Machine-learning estimates for known or invented materials.

As1 Ca1 K1 O4 in Pna21, No. 33 was studied in ML-r2SCAN, where its electronic contribution to the dielectric constant from r2SCAN equals 2.70.